crystal & symmetry & method & imaginary part of the dielectric function at 633 nm \\
\hline
Si$_{7}$Pd$_{7}$Ru$_{3}$Pt$_{7}$Rh$_{12}$ & Pmmm, No. 47 & ML-DFT-r2SCAN & 26 \\
Ca$_{3}$Zn$_{6}$Sn$_{4}$Bi$_{2}$C$_{3}$ & Cm, No. 8 & ML-DFT-r2SCAN & 20 \\
LaIr$_{2}$Ga$_{2}$ intermetallic & I4/mmm, No. 139 & ML-DFT-r2SCAN & 20 \\
DyIr3Ge2 & P6/mmm & ML-DFT-r2SCAN & 18 \\
europium silver silicide Eu$_{2}$AgSi$_{2}$ & P4/mbm, No. 127 & ML-DFT-r2SCAN & 12 \\
ScMg$_{3}$Pt intermetallic & P2$_{1}$/m, No. 11 & ML-DFT-r2SCAN & 18 \\
TbTa$_{2}$Tc$_{2}$Ru$_{4}$ intermetallic & Fd$\bar{3}$m, No. 227 & ML-DFT-r2SCAN & 33 \\
strontium aluminum silicide SrAl$_{2}$Si$_{2}$ & P$\bar{3}$m1, No. 164 & ML-DFT-r2SCAN & 8 \\
BaGa2Si2 & I4/mmm & ML-DFT-r2SCAN & 23 \\
Sc$_{5}$MnAl$_{2}$Cu$_{4}$Ni$_{2}$ & I$\bar{4}$m2, No. 119 & ML-DFT-r2SCAN & 16 \\
NiIr intermetallic & Pmma, No. 51 & ML-DFT-r2SCAN & 36 \\
ScCu$_{5}$Mg$_{2}$ intermetallic & P4/mmm, No. 123 & ML-DFT-r2SCAN & 11 \\
Ba$_{8}$Ag$_{2}$Au$_{3}$ intermetallic & Cmmm, No. 65 & ML-DFT-r2SCAN & 6 \\
Mg3Ge2N2 & P21/m & ML-r2SCAN+rVV10 & 5 \\
LaCo$_{2}$AsP & Cm, No. 8 & ML-DFT-r2SCAN & 15 \\
ScRh$_{2}$Ir$_{8}$ intermetallic & Pnma, No. 62 & ML-DFT-r2SCAN & 37 \\
ZrNIn$_{4}$ & Pmma, No. 51 & ML-DFT-r2SCAN & 27 \\
HfTiAuZn intermetallic & Amm2, No. 38 & ML-DFT-r2SCAN & 18 \\
titanium zinc hydride TiZnH & Pmma, No. 51 & ML-DFT-r2SCAN & 20 \\
BaCa$_{2}$Ga$_{3}$Ni$_{3}$Pd$_{3}$ & Pmmn, No. 59 & ML-DFT-r2SCAN & 15 \\
Mn$_{2}$PtSn intermetallic & Pbam, No. 55 & ML-DFT-r2SCAN & 19 \\
La$_{2}$Fe$_{2}$Mg$_{3}$ intermetallic & C2/m, No. 12 & ML-DFT-r2SCAN & 20 \\
TiNbRh2 & I4/mmm & ML-DFT-r2SCAN & 29 \\
yttrium thallium sulfide Y$_{6}$TlS$_{5}$ & C2/m, No. 12 & ML-DFT-r2SCAN & 9 \\